# Learned estimates of DFT results for possibly hypothetical materials (not simulated directly)

DyPt2Zn2 (P21/m); ML-r2SCAN; shear modulus: 29 GPa